Neural-network predictions for real and hypothetical materials.

ML-r2SCAN gives orthorhombic Au₂CuHg₂ (Cmmm) an intrinsic resistivity at 300 K of 11 micro-ohm cm.